Predictions of a model fitted to DFT for known or invented materials

Within ML-r2SCAN+U, a (0 1 0)-oriented CoNi2W3O12 surface (P2/c, monoclinic) is found to have an ionization energy of 6.64 eV.